MnZn4Se5 (R3m, no. 160) by ML-r2SCAN and r2SCAN+rVV10 => electronic permittivity 6.3
CrMn2Pb2O9 (P-1, no. 2) by ML-r2SCAN+U and HSE06 => electronic permittivity 5.6